Output of a DFT surrogate for materials that may not exist (not calculations):

Calculations on Ba3GdYS6 in R-3c (T = 300 K) with ML-r2SCAN+rVV10 yield an isotopically pure κ_ph of 2.3 W/(m·K).
With ML-r2SCAN+U, we obtain for ZrVMo2O6 in P31m (T = 300 K) an isotopically pure κ_ph of 14 W/(m·K).